Approximate values: calculated results with some random noise added.

Here the barrier to migration in the [0 0 1] direction for Hf migration by the vacancy mechanism in SnO2 (P42/mnm, rutile, on Sn's site, paired with a vacancy of Sn, charge -4) (remark: r2SCAN's barrier changed by -0.36 eV from the smaller supercell to the larger, so it may not be converged in the cell's size) is given by approximate HSE06 hybrid DFT as about 2.76 eV.
We consider a complex of hafnium-site aluminum and hafnium-site tantalum in hafnium oxide (HfO$_{2}$) (Pca2$_{1}$, No. 29) (remark: some electrons of Al_Hf–Ta_Hf(-6) may be the host's own; Al_Hf–Ta_Hf(-6) may not be converged), for which the approximate HSE06 hybrid DFT metastable transition level (6-/7-) below E$_{c}$ is about 0.24 eV.
The table lists the approximate HSE06 hybrid DFT pair binding energy (neutral defects, positive means attraction) for C on S's site next to interstitial H in 2H-MoS2 (P63/mmc) as about 2.93 eV.
Turning to Te in place of Ge or Si at the interface of Ge on Si(110) (1.59×10¹⁴ per cm²), the approximate r2SCAN meta-GGA energy difference ΔE (substitutional site in the 2nd Si atomic plane minus main interfacial site) amounts to 0.2 eV.
